Surrogate-model predictions

Task: estimate the estimated r2SCAN+rVV10 result for F-43m AlP(110) with a R3m NiS(11-20) overlayer (remark: this method failed a lab check: work of separation).
Answer: interfacial work of separation 1.6 J/m2

Q: What does estimated r2SCAN+rVV10 give for P-3m1 CaO2H2(0001) with a P6_3/mmc Mg(0001) overlayer (remark: this method failed a lab check: work of separation)?
A: The interfacial work of separation is 0.2 J/m2.

Task: estimate the estimated r2SCAN+rVV10 result for I4/mcm KN3(001) on Fm-3m NaCl(100).
Answer: interfacial work of separation 0.3 J/m2

Q: What does estimated r2SCAN+rVV10 give for R-3m KYS2(0001) with a P-42_1m BaS3(100) overlayer?
A: The interfacial work of separation is 0.5 J/m2.

Q: What does estimated r2SCAN+rVV10 give for F-43m CdTe(111)B with a P6_3/mmc Zn(0001) overlayer (remark: this method failed a lab check: work of separation)?
A: The interfacial work of separation is 0.6 J/m2.

Q: What does estimated r2SCAN+rVV10 give for Tl(0001) in contact with Ta2B(101) (CuAl2 structure) (remark: this method has passed no lab check, and failed one on pairs that react)?
A: The interfacial work of separation is 2.1 J/m2.

Task: estimate the estimated r2SCAN+rVV10 result for R-3m PtCoO2(0001) on Fd-3m Gd2Ti2O7(100) (remark: this method failed a lab check: work of separation).
Answer: interfacial work of separation 1.8 J/m2

Q: What does estimated r2SCAN+rVV10 give for P4/nmm NdSF(001) with a R-3m NaInS2(10-14) overlayer?
A: The interfacial work of separation is 0.9 J/m2.

Q: What does estimated r2SCAN+rVV10 give for P63/mmc V2AlC(0001) on R-3m Bi2Te2S(0001) (remark: this method failed a lab check: work of separation)?
A: The interfacial work of separation is 1.7 J/m2.

Task: estimate the estimated r2SCAN+rVV10 result for Fd-3m LiGa(111) with a Pm-3m NdCd(100) overlayer.
Answer: interfacial work of separation 1.6 J/m2

Task: estimate the estimated r2SCAN+rVV10 result for P6_3mc InN(0001)A with a P6_3/mmc Tl(0001) overlayer (remark: this method failed a lab check: work of separation).
Answer: interfacial work of separation 1.1 J/m2

Q: What does estimated r2SCAN+rVV10 give for Fm-3m AgBr(100) with an I4/mmm In(101) overlayer (remark: this method failed a lab check: work of separation)?
A: The interfacial work of separation is 0.7 J/m2.

Q: What does estimated r2SCAN+rVV10 give for Pnma GdGaO3(100) with a Cmcm ZrGe2(021) overlayer (remark: this method failed a lab check: work of separation)?
A: The interfacial work of separation is 0.8 J/m2.

Task: estimate the estimated r2SCAN+rVV10 result for F-43m ZnTe(100) with an I4/mmm In(110) overlayer (remark: this method failed a lab check: work of separation).
Answer: interfacial work of separation 0.6 J/m2

Task: estimate the estimated r2SCAN+rVV10 result for Pnma HfSi(210) with a Fd-3m Bi2Ru2O7(100) overlayer.
Answer: interfacial work of separation 2.3 J/m2

Task: estimate the estimated r2SCAN+rVV10 result for F-43m CdS(110) with a P-3m1 SrMg2Sb2(0001) overlayer.
Answer: interfacial work of separation 0.8 J/m2

Task: estimate the estimated r2SCAN+rVV10 result for C2/m Al2O3(100) with a Fm-3m Au(110) overlayer (remark: this method failed a lab check: work of separation).
Answer: interfacial work of separation 0.6 J/m2

Task: estimate the estimated r2SCAN+rVV10 result for Pnnm InS(100) with a Pnma YScO3(001) overlayer.
Answer: interfacial work of separation 1.1 J/m2

Q: What does estimated r2SCAN+rVV10 give for Pd(001) in contact with Si-terminated RuSi(111) (caesium chloride structure) (remark: this method has passed no lab check, and failed one on pairs that react)?
A: The interfacial work of separation is 4.3 J/m2.

Task: estimate the estimated r2SCAN+rVV10 result for C2/m Ga4GeO8(001) with a P6_3/mmc TiSe(10-10) overlayer (remark: this method failed a lab check: work of separation).
Answer: interfacial work of separation 1.2 J/m2

Q: What does estimated r2SCAN+rVV10 give for P6_3/mmc Ru(0001) with a Fm-3m YSe(100) overlayer?
A: The interfacial work of separation is 2.2 J/m2.

Q: What does estimated r2SCAN+rVV10 give for Ia-3 In2O3(100) on Fm-3m LiCl(100)?
A: The interfacial work of separation is 0.7 J/m2.

Task: estimate the estimated r2SCAN+rVV10 result for Bi(0001) in contact with Li2SiO3(100) (lithium metasilicate structure) (remark: this method failed a lab check: a work of adhesion's change between two substrates).
Answer: interfacial work of separation 0.2 J/m2

Q: What does estimated r2SCAN+rVV10 give for P2_1/c Co2Al9(101) with a P6_3/mmc Lu(0001) overlayer?
A: The interfacial work of separation is 3.4 J/m2.